Surrogate-model predictions

At the ML-estimated r²SCAN+rVV10 level, a Pm-3m YZn (110)/I41/a CaWO4 (001) stack (remark: this method failed a lab check: work of separation) shows an ideal work of separation of 1.23 J m⁻².

At the ML-estimated r²SCAN+rVV10 level, a Cmcm ZrGe2 (001)/P63/mmc K3Sb (10-11) stack (remark: this method failed a lab check: work of separation) shows an ideal work of separation of 0.63 J m⁻².

According to ML-estimated r²SCAN+rVV10, a Pnma NiGe (001)/R-3 BaSnF6 (10-10) stack (remark: this method failed a lab check: work of separation) has an ideal work of separation of 0.32 J m⁻².

At the ML-estimated r²SCAN+rVV10 level, a Pnma Pt2Ge3 (100)/P41212 Ti5Si4 (100) stack shows an ideal work of separation of 3.79 J m⁻².

At the ML-estimated r²SCAN+rVV10 level, an I-42m Cu2HgGeS4 (001)/Pnnm FeP2 (101) stack shows an ideal work of separation of 1.11 J m⁻².

At the ML-estimated r²SCAN+rVV10 level, an I4/mmm WSi2 (101)/I4/mmm La2BiO2 (101) stack shows an ideal work of separation of 1.47 J m⁻².

At the ML-estimated r²SCAN+rVV10 level, a F-43m CdS (110)/Fm-3m Mg2Sn (111) stack shows an ideal work of separation of 0.84 J m⁻².

At the ML-estimated r²SCAN+rVV10 level, a Fd-3m LaNi2 (110)/R-3m KBiS2 (10-14) stack (remark: this method failed a lab check: work of separation) shows an ideal work of separation of 2.03 J m⁻².

According to ML-estimated r²SCAN+rVV10, Bi(0001) on Ti-ended CaTiO3(010) (orthorhombic perovskite structure) (remark: this method failed a lab check: a work of adhesion's change between two substrates) has an ideal work of separation of 0.41 J m⁻².

According to ML-estimated r²SCAN+rVV10, a Cmc21 Gd3GaO6 (110)/Immm K2PtS2 (001) stack has an ideal work of separation of 0.91 J m⁻².

According to ML-estimated r²SCAN+rVV10, a R32 Ni3S2 (10-11)/P42/mnm MnO2 (100) stack (remark: this method failed a lab check: work of separation) has an ideal work of separation of 0.91 J m⁻².

At the ML-estimated r²SCAN+rVV10 level, a Fm-3m Ir2P (110)/P-3m1 La2O2Se (0001) stack (remark: this method failed a lab check: work of separation) shows an ideal work of separation of 1.12 J m⁻².